Estimates for ideal, clean interfaces

With ML-estimated r2SCAN+rVV10, we obtain for CaHCl(001) [P4/nmm] deposited on ZnTe(100) [F4̄3m] a work of separation of 0.17 J m-2.

With ML-estimated r2SCAN+rVV10, we obtain for In(101) [I4/mmm] deposited on TmIn₃(100) [Pm3̄m] a work of separation of 1.5 J m-2.